Surrogate-model predictions for known or invented materials (not first-principles results):

A vacancy on the phosphorus sublattice in Zn₄P₆N₁₂Se in No. 217 (at the defect's most favorable μ limit) was studied in ML-r2SCAN with HSE06 band edges (remark: further charges may be stable), where its ΔE_f(q = -1) with the Fermi energy at the VBM equals 9.91 eV. Within ML-r2SCAN, CaGaN in P4/nmm is found to have an imaginary part of the interband dielectric function at 1.5 eV of 5.48. La3AlCo2Ru in P4/n was studied in ML-r2SCAN, where its imaginary part of the interband dielectric function at 0.75 eV equals 48.5. La₂Au₆ZnGe in No. 12 was studied in ML-r2SCAN, where its luminous transmittance T_lum for a 10 nm thin film equals 31.6 %.